compound; symmetry; system; theory; remark; result
AgCuIn2S4; I-42m, no. 121; silver-site strontium; ML-HSE06; further charges may be stable; (1+/0) donor level above the valence band 1.1 eV
La4HfZnNi3; Pmm2, no. 25; -; ML-r2SCAN; -; direction-averaged coefficient of linear thermal expansion (CLTE) at 300 K 11 ppm/K
GdB3O6; R-3c; -; ML-r2SCAN; without LO-TO splitting; ω_max(Γ) 1515 cm⁻¹
Zn2TeO; Cm, no. 8; tellurium-on-zinc antisite; ML-HSE06; further charges may be stable; (1+/0) donor level above the valence band 0.6 eV
Ca3Cu2Pd2P4; P-3m1, no. 164; -; ML-r2SCAN; without LO-TO splitting; ω_max(Γ) 345 cm⁻¹
Sr2CuIn3; Fmmm; -; ML-r2SCAN; -; formation energy -0.4 eV/atom
Sr2Ir4TeAs3; P-4m2, no. 115; -; ML-r2SCAN; -; estimated energy band gap 0.0 eV
Ca2Sb2O5; Pnma, no. 62; -; ML-r2SCAN; -; hole effective mass 1.1 m_0
junction between MgS and AlP1−xSbx (x = 0.25), strained to Si (001); -; -; ML-HSE06+SOC; this method failed a lab check; valence band offset (MgS relative to AlP0.75Sb0.25) -2.4 eV
wurtzite-stannite Ag2ZnGeS4; -; (010) face; ML-r2SCAN; -; E_vac − E_VBM 5.6 eV
Ba2Cr16Cu; R3m, no. 160; -; ML-r2SCAN; -; ωp 1.4 eV
ML WSSe (Se side down)/Pd(110); -; -; ML-r2SCAN+rVV10; -; ideal work of separation (unrelaxed) 1.3 J m⁻²